ML-r2SCAN+rVV10 shifted to the HSE06 gap predicts that Ti2SnO5 [P-1] has an absorption threshold for vertical transitions at α = 1 μm⁻¹ of 2.59 eV.
ML-r2SCAN shifted to the HSE06 gap predicts that La6PtS12 [R-3] has an absorption threshold for vertical transitions at α = 1 μm⁻¹ of 0.91 eV.
ML-r2SCAN+rVV10 shifted to the HSE06 gap gives Cs3H2I [P-3m1] an absorption threshold for vertical transitions at α = 1 μm⁻¹ of 3.85 eV.
ML-r2SCAN shifted to the HSE06 gap predicts that Na4ZnO3 [P-1] has an absorption threshold for vertical transitions at α = 1 μm⁻¹ of 3.10 eV.